Values estimated by a neural network (not first-principles results):

Calculations on a neutral carbon vacancy defect (Vac_C) in NbHf5C5 (space group #12) (C-rich) with ML-r²SCAN yield a formation energy E_f of 1.68 eV.